crystalline PtC on amorphous ZrO2 with 7 O/nm² between them
functional: ML-r2SCAN
remark: a learned potential made the glass; this method failed a lab check
eWF: 4.84 eV

HfO2 with an AgIr overlayer
functional: ML-r2SCAN
remark: a learned potential made the glass; this method failed a lab check
eWF: 4.10 eV

Al2O3 with a PdRu overlayer
functional: ML-r2SCAN
remark: a learned potential made the glass; this method failed a lab check
eWF: 4.74 eV

ZrO2 with a Mg3Re overlayer
functional: ML-r2SCAN
remark: a learned potential made the glass; this method failed a lab check
eWF: 3.52 eV

crystalline W3HfN4 on amorphous ZrO2 with 2 O/nm² between them
functional: ML-r2SCAN
remark: a learned potential made the glass; this method failed a lab check
eWF: 4.01 eV

HfO2 with a crystalline Hf3TaC4 overlayer
functional: ML-r2SCAN
remark: a learned potential made the glass; this method failed a lab check
eWF: 4.08 eV

ZrO2 with a crystalline Nb3MoN4 overlayer, with 2 O/nm² at the interface
functional: ML-r2SCAN
remark: a learned potential made the glass; this method failed a lab check
eWF: 4.18 eV

HfSiO4 with a Zr overlayer
functional: ML-r2SCAN
remark: a learned potential made the glass; this method failed a lab check
eWF: 3.91 eV

ZrO2 with a WLa overlayer
functional: ML-r2SCAN
remark: a learned potential made the glass; this method failed a lab check
eWF: 3.55 eV

Co3Mo on amorphous SiO2
functional: ML-r2SCAN
remark: a learned potential made the glass; this method failed a lab check
eWF: 4.23 eV

HfSiO4 with a crystalline Ta3NbC4 overlayer, with 2 O/nm² at the interface
functional: ML-r2SCAN
remark: a learned potential made the glass; this method failed a lab check
eWF: 5.07 eV

Al2O3 with a VPt overlayer
functional: ML-r2SCAN
remark: a learned potential made the glass; this method failed a lab check
eWF: 4.52 eV

HfO2 with a crystalline W3ScN4 overlayer
functional: ML-r2SCAN
remark: a learned potential made the glass; this method failed a lab check
eWF: 4.09 eV

ZrO2 with a crystalline Hf3WC4 overlayer, with 4.5 O/nm² at the interface
functional: ML-r2SCAN
remark: a learned potential made the glass; this method failed a lab check
eWF: 3.61 eV

HfSiO4 with a largely disordered LuNb overlayer, with 7 O/nm² at the interface
functional: ML-r2SCAN
remark: a learned potential made the glass; this method failed a lab check
eWF: 3.64 eV

Al2O3 with an Au3Ba overlayer
functional: ML-r2SCAN
remark: a learned potential made the glass; this method failed a lab check
eWF: 3.46 eV

HfSiO4 with a crystalline Be overlayer, with 2 O/nm² at the interface
functional: ML-r2SCAN
remark: a learned potential made the glass; this method failed a lab check
eWF: 4.13 eV

HfO2 with an AuRh overlayer
functional: ML-r2SCAN
remark: a learned potential made the glass; this method failed a lab check
eWF: 4.90 eV

Al2O3 with a crystalline Zr3HfN4 overlayer, with 2 O/nm² at the interface
functional: ML-r2SCAN
remark: a learned potential made the glass; this method failed a lab check
eWF: 3.76 eV

Al2O3 with a crystalline Hf3ScN4 overlayer
functional: ML-r2SCAN
remark: a learned potential made the glass; this method failed a lab check
eWF: 4.91 eV

Al2O3 with a crystalline OsLu overlayer, with 7 O/nm² at the interface
functional: ML-r2SCAN
remark: a learned potential made the glass; this method failed a lab check
eWF: 3.63 eV

ZrO2 with a Bi3Hf overlayer
functional: ML-r2SCAN
remark: a learned potential made the glass; this method failed a lab check
eWF: 3.89 eV

SiO2 with a largely disordered NiZr overlayer
functional: ML-r2SCAN
remark: a learned potential made the glass; this method failed a lab check
eWF: 3.56 eV

SiO2 with an Au3Ta overlayer
functional: ML-r2SCAN
remark: a learned potential made the glass; this method failed a lab check
eWF: 4.48 eV

Re3Sc on amorphous Al2O3
functional: ML-r2SCAN
remark: a learned potential made the glass; this method failed a lab check
eWF: 3.60 eV

SiO2 with a HfW overlayer
functional: ML-r2SCAN
remark: a learned potential made the glass; this method failed a lab check
eWF: 3.77 eV

ZrO2 with a crystalline NiNb overlayer, with 2 O/nm² at the interface
functional: ML-r2SCAN
remark: a learned potential made the glass; this method failed a lab check
eWF: 3.91 eV

ZrO2 with a crystalline Ir3Ag overlayer
functional: ML-r2SCAN
remark: a learned potential made the glass; this method failed a lab check
eWF: 4.80 eV

HfO2 with a crystalline TiZr overlayer, with 4.5 O/nm² at the interface
functional: ML-r2SCAN
remark: a learned potential made the glass; this method failed a lab check
eWF: 3.56 eV

HfO2 with a Zr3Zn overlayer
functional: ML-r2SCAN
remark: a learned potential made the glass; this method failed a lab check
eWF: 3.53 eV

HfO2 with an OsW overlayer
functional: ML-r2SCAN
remark: a learned potential made the glass; this method failed a lab check
eWF: 4.10 eV

HfO2 with a V3W overlayer, with 4.5 O/nm² at the interface
functional: ML-r2SCAN
remark: a learned potential made the glass; this method failed a lab check
eWF: 4.01 eV